compound  symmetry  system  method  remark  result
hexagonal SrZnGe (10-13)  No. 194  -  ML-DFT-r2SCAN  -  WF 3.0 eV
monoclinic Mg4CaO5  No. 12  N substitutional on O  ML-r2SCAN with HSE06 band edges  further charges may be stable  ε(0/+1) − E_v 1.2 eV
orthorhombic Ag2CuO2  No. 71  Ag_Cu + Cu_Ag antisite pair, charge: 0  ML-DFT-r2SCAN  -  antisite pair formation energy (nearby sites) 1.0 eV
orthorhombic Ba3Pd2Hg3  No. 63  -  ML-DFT-r2SCAN  -  modulus of elasticity in shear 12 GPa
β-Al1.25In0.25Ga0.5O3/β-Al1.25In0.5Ga0.25O3, (001) orientation, at the in-plane lattice constant of β-Al0.25Ga1.75O3  -  -  an ML model of a dielectric-dependent hybrid + SOC  this method failed a lab check  CBM of β-Al1.25In0.5Ga0.25O3 relative to β-Al1.25In0.25Ga0.5O3 -0.2 eV
SiO2/HfO2 (amorphous, oxide dipole layer with Sr/Tl = 75/25)  -  -  ML-DFT-r2SCAN  a learned potential made the glass; this method failed a lab check; the HfO2 is largely crystalline  threshold voltage shift ΔV_th -1.19 V
amorphous Co79B10Si11  -  -  ML-DFT-r2SCAN  a learned potential made the glass  formation energy 0.0 eV/atom
monoclinic CsSr9ZnAs2P5  No. 15  -  ML-r2SCAN+rVV10  -  effective mass (holes) 1.5 m_0